Crystal	Symmetry	Theory	ε_s
CaNbSbO6	P-31c	ML-r2SCAN	15